Estimates for ideal, clean interfaces

estimated r2SCAN+rVV10 gives SrS2(112) on a Tb2O2Te(103) substrate an interfacial work of separation of 0.86 J m-2.
estimated r2SCAN+rVV10 gives TaAs(001) on a Ti(10-10) substrate an interfacial work of separation of 4.91 J m-2.
estimated r2SCAN+rVV10 predicts that PbI2(0001) on an AlN(10-10) substrate has an interfacial work of separation of 0.35 J m-2.
estimated r2SCAN+rVV10 predicts that TaNi2(110) on a Cu(100) substrate has an interfacial work of separation of 3.8 J m-2.
estimated r2SCAN+rVV10 gives ZrW2(111) on a RuTe2(111) substrate (remark: this method failed a lab check: work of separation) an interfacial work of separation of 3.78 J m-2.
estimated r2SCAN+rVV10 predicts that Pm-3m NdHg(110) on P63/mcm Hf5Si3(10-10) has an interfacial work of separation of 2.79 J m-2.
estimated r2SCAN+rVV10 gives PdAs2(100) on a LaSF(001) substrate (remark: this method failed a lab check: work of separation) an interfacial work of separation of 0.82 J m-2.
estimated r2SCAN+rVV10 predicts that YNi2(111) on a Nb5N6(0001) substrate has an interfacial work of separation of 4.47 J m-2.
estimated r2SCAN+rVV10 gives Fm-3m La(111) on P63/mmc LiO(10-12) (remark: this method failed a lab check: work of separation) an interfacial work of separation of 7.99 J m-2.
estimated r2SCAN+rVV10 predicts that NdPt2(111) on a trigonal SiO2(10-10) substrate (remark: this method failed a lab check: work of separation) has an interfacial work of separation of 3.42 J m-2.
estimated r2SCAN+rVV10 gives BaNb4O6(100) on a cubic CdS(100) substrate (remark: this method failed a lab check: work of separation) an interfacial work of separation of 1.81 J m-2.
estimated r2SCAN+rVV10 predicts that BaMoO4(101) on a Mg3Sb2(10-11) substrate has an interfacial work of separation of 0.55 J m-2.
estimated r2SCAN+rVV10 gives BaAg2(011) on a MoB2(10-14) substrate an interfacial work of separation of 1.69 J m-2.
estimated r2SCAN+rVV10 gives CaZrO3(001) on a TiS3(10-1) substrate an interfacial work of separation of 0.76 J m-2.
estimated r2SCAN+rVV10 predicts that Pnma Ni2Ge(100) on P4/mmm FePt(100) has an interfacial work of separation of 4.05 J m-2.
estimated r2SCAN+rVV10 predicts that Fm-3m HfO2(111) on R-3m RbHoS2(0001) has an interfacial work of separation of 0.21 J m-2.